## amorphous La2O3 on monolayer MoS2
ML-r2SCAN with hybrid band edges results
remark: a learned potential made the glass; this method failed a lab check
electron barrier: 3.72 eV